BaTe [Fm-3m], Y-on-Ba substitution, in the growth that favours it most / ML-r²SCAN+rVV10 with HSE06 band edges (remark: further charges may be stable) / formation energy with the Fermi level at midgap: -0.60 eV
Ti2YSr3O9 [P-3m1] / ML-r²SCAN+rVV10 / bulk elastic modulus: 161 GPa
IrLa5Ge2 [Pbam] / ML-DFT (r2SCAN) / shear modulus: 23.8 GPa
Al6V7Si3GeRh3 [R3m] / ML-DFT (r2SCAN) / shear modulus: 89 GPa
non-crystalline Sb5Te18S77 (at.%) / ML-r²SCAN with HSE06's shift (remark: a learned potential made the glass; this method failed a lab check) / estimated band gap energy by the Tauc method: 1.41 eV
P63/mmc BN(0001) on Pmc21 AlInN2(010) [wurtzite (10-10)] / ML-r²SCAN+rVV10 (remark: this method failed a lab check) / ideal work of separation (W_sep): 0.51 J m⁻²
Pm-3n Nb3Te(110) on Fm-3m ZrN(100) / ML-r²SCAN+rVV10 (remark: this method failed a lab check) / ideal work of separation (W_sep): 3.10 J m⁻²
W2SbS2 [P2_1/m], neutral vacant S site, S-rich / ML-DFT (r2SCAN) / ΔE_f: 3.29 eV